{"formula": "Mo(Cl) alloy at 650 K", "xc": "ML-DFT-r2SCAN", "grain boundary segregation free energy [eV]": -2.24}
{"formula": "Zr in Ag at 650 K", "xc": "ML-DFT-r2SCAN", "grain boundary segregation free energy [eV]": -0.14}
{"formula": "P in Al at 550 K", "xc": "ML-DFT-r2SCAN", "grain boundary segregation free energy [eV]": -0.59}
{"formula": "Ru(Mo) alloy at 750 K", "xc": "ML-DFT-r2SCAN", "grain boundary segregation free energy [eV]": -0.15}
{"formula": "W(Bi) alloy at 900 K", "xc": "ML-DFT-r2SCAN", "grain boundary segregation free energy [eV]": -2.30}
{"formula": "Ni(H) alloy at 750 K", "xc": "ML-DFT-r2SCAN", "grain boundary segregation free energy [eV]": -0.27}
{"formula": "Re in W at 550 K", "xc": "ML-DFT-r2SCAN", "grain boundary segregation free energy [eV]": -0.58}
{"formula": "Ge in Ni at 400 K", "xc": "ML-DFT-r2SCAN", "grain boundary segregation free energy [eV]": -0.39}
{"formula": "Pd in Ru at 900 K", "xc": "ML-DFT-r2SCAN", "grain boundary segregation free energy [eV]": -0.37}
{"formula": "Al(As) alloy at 500 K", "xc": "ML-DFT-r2SCAN", "grain boundary segregation free energy [eV]": -0.49}
{"formula": "V in Pt at 850 K", "xc": "ML-DFT-r2SCAN", "grain boundary segregation free energy [eV]": 0.02}
{"formula": "Co(Si) alloy at 600 K", "xc": "ML-DFT-r2SCAN", "grain boundary segregation free energy [eV]": -0.29}
{"formula": "Co(P) alloy at 450 K", "xc": "ML-DFT-r2SCAN", "grain boundary segregation free energy [eV]": -0.90}
{"formula": "Ru impurity in HCP Co at T = 600 K", "xc": "ML-DFT-r2SCAN", "grain boundary segregation free energy [eV]": -0.20}
{"formula": "W(Cl) alloy at 800 K", "xc": "ML-DFT-r2SCAN", "grain boundary segregation free energy [eV]": -2.78}
{"formula": "Pd(Be) alloy at 750 K", "xc": "ML-DFT-r2SCAN", "grain boundary segregation free energy [eV]": -0.52}
{"formula": "Se in Cu at 900 K", "xc": "ML-DFT-r2SCAN", "grain boundary segregation free energy [eV]": -0.78}
{"formula": "Al(Ba) alloy at 650 K", "xc": "ML-DFT-r2SCAN", "grain boundary segregation free energy [eV]": -2.23}
{"formula": "W(Cl) alloy at 500 K", "xc": "ML-DFT-r2SCAN", "grain boundary segregation free energy [eV]": -2.81}
{"formula": "Pd(S) alloy at 900 K", "xc": "ML-DFT-r2SCAN", "grain boundary segregation free energy [eV]": -1.02}
{"formula": "Ag(Sn) alloy at 850 K", "xc": "ML-DFT-r2SCAN", "grain boundary segregation free energy [eV]": -0.13}
{"formula": "Au(Hf) alloy at 400 K", "xc": "ML-DFT-r2SCAN", "grain boundary segregation free energy [eV]": -0.20}
{"formula": "Ti(Y) alloy at 650 K", "xc": "ML-DFT-r2SCAN", "grain boundary segregation free energy [eV]": -0.26}
{"formula": "Rh(Tl) alloy at 750 K", "xc": "ML-DFT-r2SCAN", "grain boundary segregation free energy [eV]": -0.79}